Surrogate-model predictions

{"compound": "TlBr(110) (Pm3̄m)/BaTiO₃(112̄0) (R3m)", "method": "estimated r²SCAN+rVV10", "work of separation [J/m²]": 0.9}
{"compound": "CaMg₂As₂(0001) (P3̄m1)/Sr₄As₂O(101) (I4/mmm)", "method": "estimated r²SCAN+rVV10", "work of separation [J/m²]": 0.79}
{"compound": "Pmmn Cu3Al(100) on I4/mcm TlInSe2(110)", "method": "estimated r²SCAN+rVV10", "remark": "this method failed a lab check: work of separation", "work of separation [J/m²]": 1.05}
{"compound": "YGe(001) (Cmcm)/Sb₂Te₃(0001) (R3̄m)", "method": "estimated r²SCAN+rVV10", "remark": "this method failed a lab check: work of separation", "work of separation [J/m²]": 0.87}
{"compound": "Pm-3m ZrIr3(100) on Pm-3m YMg(111)", "method": "estimated r²SCAN+rVV10", "work of separation [J/m²]": 4.15}
{"compound": "Ti₂InN(0001) (P6₃/mmc)/TiW(100) (Fd3̄m) [bcc (100)]", "method": "estimated r²SCAN+rVV10", "work of separation [J/m²]": 3.83}
{"compound": "Ce(001) in contact with rutile-type SnO₂(110)", "method": "estimated r²SCAN+rVV10", "remark": "this method failed a lab check: a work of adhesion's change between two substrates", "work of separation [J/m²]": 3.27}
{"compound": "Er(0001) (P6₃/mmc)/MgTi₂O₅(001) (Cmcm)", "method": "estimated r²SCAN+rVV10", "remark": "this method failed a lab check: work of separation", "work of separation [J/m²]": 2.8}
{"compound": "TiSi₂(010) (Cmcm)/Ca₃BiN(100) (Pm3̄m)", "method": "estimated r²SCAN+rVV10", "remark": "this method failed a lab check: work of separation", "work of separation [J/m²]": 1.77}
{"compound": "LaCuOS(101) (P4/nmm)/AlF₃(0001) (R3̄c)", "method": "estimated r²SCAN+rVV10", "work of separation [J/m²]": 1.23}
{"compound": "CuAl₂(110) (I4/mcm)/Pb(100) (Fm3̄m)", "method": "estimated r²SCAN+rVV10", "work of separation [J/m²]": 1.29}
{"compound": "P63/mmc TaS2(0001) on Pnnm NiSb2(010)", "method": "estimated r²SCAN+rVV10", "work of separation [J/m²]": 0.59}
{"compound": "Co₂MnGe(110) (Fm3̄m)/Pd₂Si(101̄0) (P6̄2m)", "method": "estimated r²SCAN+rVV10", "work of separation [J/m²]": 3.32}
{"compound": "YSi₂(103) (I4₁/amd)/Ta₂O₅(110) (C2/c)", "method": "estimated r²SCAN+rVV10", "remark": "this method failed a lab check: work of separation", "work of separation [J/m²]": 1.1}
{"compound": "LaBi(100) (Fm3̄m)/TiS₃(101) (P2₁/m)", "method": "estimated r²SCAN+rVV10", "remark": "this method failed a lab check: work of separation", "work of separation [J/m²]": 0.7}
{"compound": "Zr₅Al₃C(101̄0) (P6₃/mcm)/PbTiO₃(100) (P4mm)", "method": "estimated r²SCAN+rVV10", "remark": "this method failed a lab check: work of separation", "work of separation [J/m²]": 2.07}